ML estimates for real and hypothetical materials (not first-principles results):

crystal; symmetry; method; result
trigonal C8H14F3NSe; P-3; ML-r²SCAN+rVV10; effective mass (holes) 8.8 m_0
rhombohedral Ca2Sb3OF11; R-3; ML-r2SCAN meta-GGA; effective mass (holes) 11.3 m_0
cubic Cs2SiBr6; Fm-3m; ML-r²SCAN+rVV10; effective mass (holes) 1.84 m_0
monoclinic Fr2SbF8; C2/m; ML-r2SCAN meta-GGA; effective mass (holes) 16.4 m_0
hexagonal Sn2Sb2Pt10Se21; P6_3mc; ML-HSE06 with spin-orbit coupling where it matters, averaged at 300 K, over all directions; average hole effective mass (HSE06) 1.31 m_0
ZnSiAs2; C222; ML-r2SCAN meta-GGA; effective mass (holes) 0.36 m_0
triclinic C7H9ClN4O2; P-1; ML-r²SCAN+rVV10; effective mass (holes) 8.1 m_0
triclinic MnScF3; P-1; ML-r²SCAN+U+rVV10; effective mass (holes) 4.9 m_0
monoclinic CuNi3Ag4F12; C2/c; ML-r2SCAN meta-GGA; effective mass (holes) 10.6 m_0
Na4Ti2CoO7; R3m; ML-r²SCAN+rVV10; effective mass (holes) 8.4 m_0
RbLaMgCl6; P-31c; ML-r²SCAN+rVV10; effective mass (holes) 10.9 m_0
monoclinic BaTeF6; P2_1; ML-r2SCAN meta-GGA; effective mass (holes) 6.5 m_0
tetragonal Cs2HBr2F; P4/nmm; ML-r2SCAN meta-GGA; effective mass (holes) 3.7 m_0
tetragonal NaMgN; P4/nmm; ML-r2SCAN meta-GGA; effective mass (holes) 1.59 m_0
cubic CsAl2Br6F; Pa-3; ML-r2SCAN meta-GGA; effective mass (holes) 8.8 m_0
PbSr2OsO6(O2); P2/m; ML-r2SCAN meta-GGA; effective mass (holes) 3.07 m_0
orthorhombic KHg(CAl)2I; Pmma; ML-r²SCAN+rVV10; effective mass (holes) 0.55 m_0
La2Ag3ScTe6; C2/m; ML-r²SCAN+rVV10; effective mass (holes) 0.37 m_0
N10H4S4; C2221; ML-r²SCAN+rVV10; effective mass (holes) 7.1 m_0
B2W3O12; P21/c; ML-r²SCAN+U; effective mass (holes) 5.7 m_0
KAg3Cd(CN)6; P312; ML-r2SCAN meta-GGA; effective mass (holes) 1.77 m_0
monoclinic C8H8O2; P2_1/c; ML-r2SCAN meta-GGA; effective mass (holes) 4.8 m_0
CsMgSbCl6; P312; ML-r²SCAN+rVV10; effective mass (holes) 16.2 m_0
monoclinic Cu10Zn4CoGe5S20; C2; ML-r2SCAN meta-GGA; effective mass (holes) 1.39 m_0